Estimates, from a fitted model

Table. ML-estimated thermal conductivity [W/(m K)].
CuCr0.62Sn1.38S4: 1.09
CaMgGe2WO9: 2.01
InSb0.25As0.75: 8.0
K9SmTe6: 0.87
magnesium germanium diphosphide: 21.5
Fe4ErB3O10: 2.63
O3PTl: 1.36
EuAl2Te4: 1.13
CsMn3SbSO9: 1.51
Ba3InSb3: 0.77
Ta2MnS6 (C2/m): 5.0
Ag0.96Ge0.04: 149
Dy2InSe4: 1.59
Ge2O7Pr2: 2.16
Cs2DySF3: 1.11
Cd2Ge: 12.1
Dy4Cd3S9: 2.31
Ag2WSe4: 1.15
magnesium germanium diarsenide (I-42d): 8.3
BeSiP2: 65
Cs3Bi2F6Cl3: 0.427
KAgS (Cmcm): 1.04
KTl5Te3: 0.423
K2Mg2Se3: 1.76
Ni6As17Os6: 7.1
Ho1.99Ni0.01O3: 8.5
PO2: 5.0
Rb0.828K0.092O: 0.79
Li4CoBiO5: 1.99
Rb2TiTe2S: 0.70
EuBe2P2: 8.9
FFeS: 4.47